Task: estimate the ML-r²SCAN+rVV10 result for a Fe(110) coating on PdSi(111).
Answer: spacing 1.73 Å

Task: estimate the ML-r²SCAN+rVV10 result for an Al₃Sc(111) coating on CaTiO₃(001).
Answer: spacing 1.52 Å

Q: What does ML-r²SCAN+rVV10 give for a Rh(111) coating on Ta₂C(0001)?
A: The spacing is 2.20 Å.

Q: What does ML-r²SCAN+rVV10 give for a Co(0001) coating on Li₃PO₄(110)?
A: The spacing is 2.34 Å.

Q: What does ML-r²SCAN+rVV10 give for an Al(001) coating on Zr-terminated SrZrO₃(101)?
A: The spacing is 1.94 Å.

Q: What does ML-r²SCAN+rVV10 give for a CuAu(101) coating on O-terminated PdCoO₂(0001)?
A: The spacing is 2.03 Å.

Q: What does ML-r²SCAN+rVV10 give for a RuAl(110) coating on IrO₂(100)?
A: The spacing is 1.34 Å.

Q: What does ML-r²SCAN+rVV10 give for an Al(111) coating on CaCO₃(101̄4)?
A: The spacing is 2.31 Å.

Task: estimate the ML-r²SCAN+rVV10 result for K(110) on In2O3(110) (bixbyite structure).
Answer: spacing 1.77 Å

Q: What does ML-r²SCAN+rVV10 give for a Pd(001) coating on Zr-terminated Zr₂SnC(0001)?
A: The spacing is 2.16 Å.

Task: estimate the ML-r²SCAN+rVV10 result for a Sb(0001) coating on Ni₂Si(101).
Answer: spacing 1.87 Å

Task: estimate the ML-r²SCAN+rVV10 result for Os(0001) on MgF2(101) (rutile structure).
Answer: spacing 2.26 Å

Task: estimate the ML-r²SCAN+rVV10 result for an Al(111) coating on ZnO(101̄0).
Answer: spacing 2.03 Å

Task: estimate the ML-r²SCAN+rVV10 result for a Tl(0001) coating on Sc₂O₃(110).
Answer: spacing 2.49 Å

Task: estimate the ML-r²SCAN+rVV10 result for a Co(0001) coating on B-terminated TiB₂(0001).
Answer: spacing 1.77 Å

Task: estimate the ML-r²SCAN+rVV10 result for a Ta(110) coating on MgO(001).
Answer: spacing 2.52 Å